Surrogate-model predictions

1. hexagonal Nb₃Se₄(112̄0)/tetragonal Sr₄As₂O(001): estimated r2SCAN+rVV10 (remark: this method failed a lab check: work of separation) work of separation 0.65 J/m²
2. full-Heusler Co₂MnSn(100)/cubic cobalt monosilicide (110): estimated r2SCAN+rVV10 work of separation 4.19 J/m²
3. cubic lanthanum phosphide (100)/cubic cadmium sulfide (100): estimated r2SCAN+rVV10 work of separation 1.16 J/m²
4. bcc chromium(111)/fcc copper(100): estimated r2SCAN+rVV10 work of separation 3.2 J/m²